Crystal & Functional & Junction contact potential [eV] \\
\hline
cubic Ca(100) on a fcc Cu(111) substrate, coincidence cell 2 & ML-r2SCAN+rVV10 & -2.06 \\
trigonal Sb2Te(0001) on a tetragonal InBi(001) substrate & ML-r2SCAN+rVV10 & -0.06 \\
P-6m2 TaN(10-10) on Fm-3m Pd(100), fit 4 & ML-r2SCAN+rVV10 & 0.30 \\
P63/mcm Ta5N6(0001) on Fm-3m ThP(100) & ML-r2SCAN+rVV10 & 1.24 \\
hexagonal MnSb(10-10) on a cubic NiMnSb(110) substrate & ML-r2SCAN+rVV10 & 0.12 \\
rhombohedral MoB2(01-12) on a cubic CoSi2(110) substrate, coincidence cell 2 & ML-r2SCAN+rVV10 & -0.49 \\
hexagonal Nb3S4(10-10) on a face-centered cubic Al(110) substrate & ML-r2SCAN+rVV10 & -0.39 \\
orthorhombic TiSi(210) on a cubic MgPd(110) substrate & ML-r2SCAN+rVV10 & 0.21 \\
I41/amd YSi2(001) on I41/amd WB(001) & ML-r2SCAN+rVV10 & -0.08 \\
P63/mmc CuS(0001) on Pm-3m TbMg(111) & ML-r2SCAN+rVV10 & 1.48 \\
cubic LaTe(100) on a cubic BaNbO3(111) substrate & ML-r2SCAN+rVV10 & -1.38 \\
cubic YPt3(111) on a tetragonal CoPt(101) substrate & ML-r2SCAN+rVV10 & -0.69 \\
bct In(101) on a tetragonal Nb5Te4(110) substrate & ML-r2SCAN+rVV10 & 0.06 \\
pyrite CoS2(100) on a monoclinic Ni3Sn4(100) substrate, coincidence cell 4 & ML-r2SCAN+rVV10 & 0.50 \\
B1 ErAs(100) on a tetragonal NbPd3(001) substrate & ML-r2SCAN+rVV10 & -0.72 \\
tetragonal MoSi2(001) on a hexagonal Ta2GaC(0001) substrate & ML-r2SCAN+rVV10 & -0.47 \\
Pbcn V2C(111) on Im-3m Fe(110) & ML-r2SCAN+rVV10 & -1.18 \\
body-centered cubic Li(110) on a hexagonal TaSi2(0001) substrate, coincidence cell 4 & ML-r2SCAN+rVV10 & -1.00 \\
P63/mmc Ti2AlN(0001) on Pm-3m Pd3Sn(111), fit 2 & ML-r2SCAN+rVV10 & 0.14 \\
inverse perovskite Ti3AlN(100) on a cubic Ni3Ge(111) substrate & ML-r2SCAN+rVV10 & -0.99 \\
bct In(101) on a fcc Cu(110) substrate, coincidence cell 2 & ML-r2SCAN+rVV10 & -0.55 \\
P42/mnm CrO2(100) on Fm-3m ThN(100) & ML-r2SCAN+rVV10 & 3.53 \\
P63/mmc Nb2AlC(0001) on P63/mmc AuSn(0001) & ML-r2SCAN+rVV10 & 0.28 \\
rhombohedral PdCoO2(0001) on a face-centered cubic Pd(100) substrate & ML-r2SCAN+rVV10 & -0.69 \\